ML-r2SCAN+rVV10 gives the CsSb2 (001) surface [No. 12] a predicted electronic band gap of the surface of 0.71 eV. ML-DFT (r2SCAN) gives the LuTlIn3Ir3O12 (001) surface [No. 5] a predicted electronic band gap of the surface of 0.38 eV. ML-DFT (r2SCAN) predicts that the Ca2MgAl2SiO8 (001) surface [No. 19] has a predicted electronic band gap of the surface of 4.04 eV. ML-r2SCAN+rVV10 predicts that the PtGeSeO2 (20-1) surface [No. 12] has a predicted electronic band gap of the surface of 0.78 eV.